Values estimated by a neural network (not first-principles results)

| Formula | Space group | Case | Theory | Energy to exchange two nearby atoms [eV] |
|---|---|---|---|---|
| ordered Sr2MgSi0.5Ge0.5Se4 | Cm | Sr–Mg antisite pair, charge: 0 | ML-r²SCAN | 0.89 |
| lead(II) titanate | I4/m | Pb–Ti antisite pair, charge: 0 | ML-r²SCAN | 2.08 |
| Mg4Ta2O9 | R3 | Mg–Ta antisite pair, charge: 0 | ML-r²SCAN | 1.63 |
| Hf3Ta2Al3As | I4/mmm | As and Al on each other's sites, charge: 0 | ML-r²SCAN | 1.04 |